ML-r²SCAN predicts that Si$_{36.2}$B$_{1.5}$O$_{37.4}$N$_{24.9}$ glass (remark: a learned potential made the glass) has a dielectric constant κ (static) of 5.49. ML-GGA-PBEsol predicts that Mo$_{3}$Nb$_{4}$Ti (space group Pmmm) has a shear elastic modulus of 59 GPa.